Surrogate-model predictions

estimated r2SCAN+rVV10 run on tetragonal Ba₂PbO₄(110)/cubic GaN(100) finished: interface separation energy = 2.59 J/m²
estimated r2SCAN+rVV10 run on Pnma Ru2Si(100) on P63/mmc Ti3SiC2(0001) finished: interface separation energy = 5.52 J/m²
estimated r2SCAN+rVV10 run on orthorhombic Ru₅Si₃(110)/tetragonal CdSiAs₂(110) (remark: this method failed a lab check: work of separation) finished: interface separation energy = 2.73 J/m²
estimated r2SCAN+rVV10 run on R-3m PtTe(0001) on P-3m1 CaZn2P2(0001) (remark: this method failed a lab check: work of separation) finished: interface separation energy = 0.86 J/m²
estimated r2SCAN+rVV10 run on Pm-3m TbHg(100) on P4/nmm BaZrN2(001) (remark: this method failed a lab check: work of separation) finished: interface separation energy = 1.4 J/m²
estimated r2SCAN+rVV10 run on cubic HoMg(100)/cubic La₂Zr₂O₇(110) (remark: this method failed a lab check: work of separation) finished: interface separation energy = 1.33 J/m²
estimated r2SCAN+rVV10 run on tetragonal Fe₂B(001)/cubic Li(100) finished: interface separation energy = 2.85 J/m²
estimated r2SCAN+rVV10 run on hexagonal VB₂(101̄2)/hexagonal V₂AlC(0001) finished: interface separation energy = 4.79 J/m²
estimated r2SCAN+rVV10 run on cubic TmNiSb(110)/rhombohedral MgPSe₃(0001) finished: interface separation energy = 1 J/m²
estimated r2SCAN+rVV10 run on rhombohedral Ni₃Se₂(011̄2)/orthorhombic ZrGe₂(021) finished: interface separation energy = 1.76 J/m²
estimated r2SCAN+rVV10 run on trigonal IrGe₄(101̄1)/cubic CoSi₂(111) finished: interface separation energy = 2.3 J/m²
estimated r2SCAN+rVV10 run on Pm-3m HoHg(110) on P63/mmc Ti(0001) finished: interface separation energy = 2.96 J/m²
estimated r2SCAN+rVV10 run on P-6m2 MoP(10-10) on P-3m1 MgO2H2(0001) (remark: this method failed a lab check: work of separation) finished: interface separation energy = 0.43 J/m²
estimated r2SCAN+rVV10 run on P63/mmc Ti2GaC(10-10) on Fd-3m Si(110) (remark: this method failed a lab check: work of separation) finished: interface separation energy = 1.77 J/m²
estimated r2SCAN+rVV10 run on hexagonal NbAu₂(101̄0)/cubic PbTe(100) (remark: this method failed a lab check: work of separation) finished: interface separation energy = 2.17 J/m²
estimated r2SCAN+rVV10 run on tetragonal TiAl₃(112)/orthorhombic Ta₃N₅(110) (remark: this method failed a lab check: work of separation) finished: interface separation energy = 1.82 J/m²
estimated r2SCAN+rVV10 run on cubic Yb(110)/cubic TiTc(110) finished: interface separation energy = 2.07 J/m²
estimated r2SCAN+rVV10 run on rhombohedral KHoS₂(101̄1)/cubic MgSe(100) finished: interface separation energy = 0.37 J/m²
estimated r2SCAN+rVV10 run on Pm-3m YPt3(110) on Fm-3m SrF2(110) (remark: this method failed a lab check: work of separation) finished: interface separation energy = 1.55 J/m²
estimated r2SCAN+rVV10 run on hexagonal CdS(0001)B/rhombohedral Bi₂Te₂Se(0001) finished: interface separation energy = 0.35 J/m²
estimated r2SCAN+rVV10 run on rhombohedral Ga₂O₃(0001)/orthorhombic Rb₂P₃(001) finished: interface separation energy = 0.74 J/m²
estimated r2SCAN+rVV10 run on tetragonal BaNb₄O₆(100)/cubic Ti₃AlN(100) finished: interface separation energy = 4.32 J/m²
estimated r2SCAN+rVV10 run on Fe(110) on Sc₂Si₂O₇(110) (remark: this method failed a lab check: a work of adhesion's change between two substrates) finished: work of interfacial separation per unit area = 1.22 J/m²
estimated r2SCAN+rVV10 run on orthorhombic Ni₂Si(001)/cubic Li(100) finished: interface separation energy = 2.61 J/m²